Neural-network predictions for known or invented materials.

When monolayer phosphorene contacted by Ru (11-20) is calculated with ML-r2SCAN+rVV10 with HSE06 band edges (remark: this method failed a lab check), the electron barrier is 0.7 eV.
When hexagonal Tm (10-10) deposited on cubic YSb (100) is calculated with ML-r2SCAN+rVV10 (remark: this method failed a lab check), the work of separation is 1.7 J/m².